Estimates, from a fitted model

For each compound: ML-estimated highest zone-centre phonon frequency [meV]; ML-estimated atomic volume [Å³/atom]; ML-estimated Debye temperature θ_D [K]; ML-estimated melting temperature [K]; ML-estimated Young modulus [GPa]
NbB12 = 134, 7.6, 992, 2293, 471
Dy₆MgO₂₂Zn₆Zr₃ = 88.7, 12.7, 447, 1970, 171
Cl₆CoGd₂Mn = 41.0, 23, 217, 990, 42.8
cadmium germanium nitride (CdGeN₂) (No. 33) = 100, 13.0, 465, 1624, 197
Cs4Nb11S30 = 59.3, 25, 215, 1351, 41.6
F₃Ir₅S₁₂ = 62.2, 16.9, 298, 1243, 110
Ca₂O₆TaY = 97.2, 13.1, 494, 2642, 205
Ca3Mg2Te4Mo3O19 = 111, 14.8, 330, 1250, 76
C₂KLi = 255, 19.5, 292, 854, 26.6
Cd₀.₅₃Hg₀.₄₇Te = 18.8, 34, 144, 1068, 38.3
V₅Ga₀.₀₆Si₂.₉₄ = 63.6, 13.3, 633, 2216, 284
C₃Cu = 229, 11.7, 491, 1171, 129
Br₇Ga₂K = 37.3, 34, 126, 480, 13.9
Cs6MgGeAs4 = 39.2, 38, 128, 947, 19.6
CaO₆OsSr₂ = 95.2, 13.6, 397, 2051, 134
Fe₅O₁₂Tm₃ = 90.2, 11.6, 504, 1885, 194